These calculated values have been blurred a little, so none is exact.

In the case of Sn on Si's site next to interstitial Na in diamond cubic Si (Fd-3m), the pair binding energy (energy released on pairing) for neutral pair from neutral constituents from approximate HSE is about 0.43 eV.
For reference, the approximate HSE pair binding energy (energy released on pairing) for neutral pair from neutral constituents for Be substituting for Ga complexed with Mg substituting for Ga in beta-gallium(III) oxide (C2/m, No. 12) is about 0.81 eV.
Q: What is the approximate HSE pair binding energy (energy released on pairing) for neutral pair from neutral constituents for Sr substituting for Hf complexed with Ta substituting for Hf in m-hafnia (remark: the host may rearrange around Sr_Hf(0))? A: 3.59 eV.
System: Ga substituting for Al complexed with La substituting for Al in alpha-aluminum oxide; functional: approximate HSE; pair binding energy (energy released on pairing) for neutral pair from neutral constituents: about 0.2 eV.
With exchange and correlation described by approximate HSE, the pair binding energy (energy released on pairing) for neutral pair from neutral constituents for Ti substituting for Al complexed with Y substituting for Al in 2H-aluminum nitride is 0.5 eV.
The table lists the approximate HSE pair binding energy (energy released on pairing) for neutral pair from neutral constituents for Fe substituting for Ga complexed with a N interstitial in wurtzite gallium nitride as about 1.2 eV.
The pair binding energy (energy released on pairing) for neutral pair from neutral constituents obtained with approximate HSE for Al substituting for Zr complexed with F substituting for O in monoclinic ordered Hf0.5Zr0.5O2 (Pc, No. 7, compositionally ordered alloy) is 4.3 eV.
With approximate HSE, the pair binding energy (energy released on pairing) for neutral pair from neutral constituents for a Ge substitutional complexed with the Cu interstitial in c-silicon is -0.04 eV.
In this work, the pair binding energy (energy released on pairing) for neutral pair from neutral constituents for Al substituting for B complexed with a B-on-N antisite defect in h-boron nitride (P63/mmc, No. 194) at the approximate HSE level is about 0.56 eV.
Property: pair binding energy (energy released on pairing) for neutral pair from neutral constituents; system: Zn substituting for Al complexed with Zn substituting for Al in wurtzite aluminum nitride; approximate HSE value: about -0.21 eV.
